Machine-learning estimates, not calculations

Within surrogate r²SCAN+rVV10, Pm-3m VIr3(111) grown on R-3m diyttrium carbide (0001) is found to have an ideal work of separation of 3.86 J m-2. R-3m LiPb(11-20) grown on F-43m LuNiSb(110) was studied in surrogate r²SCAN+rVV10 (remark: this method failed a lab check: work of separation), where its ideal work of separation equals 1.45 J m-2. P4_2/mbc selenium dioxide (100) grown on R-3c gallium oxide (0001) was studied in surrogate r²SCAN+rVV10, where its ideal work of separation equals 0.54 J m-2. Within surrogate r²SCAN+rVV10, the titanium disilicide (010) (C49 structure)–ruthenium aluminide (110) interface (remark: this method has passed no lab check, and failed one on pairs that react) is found to have an ideal work of separation of 4.09 J m-2.